Estimated by a model fitted to DFT

We ran ML-estimated HSE06 on an extra N atom between lattice sites immediately neighbouring one Pd atom in place of a host Si atom in 4H-SiC and found that its binding energy with pair and constituents neutral is 1.52 eV.